Machine-learning estimates, not calculations

Task: estimate the ML-predicted HSE06 hybrid DFT result for yttrium substituting for hafnium next to lithium in an interstitial position (Y_Hf–Li_i) in monoclinic HfO2 in P21/c, #14.
Answer: pair binding energy (positive if bound) for (Y_Hf–Li_i)′′ formed from Y_Hf′ + Li_i′ -0.02 eV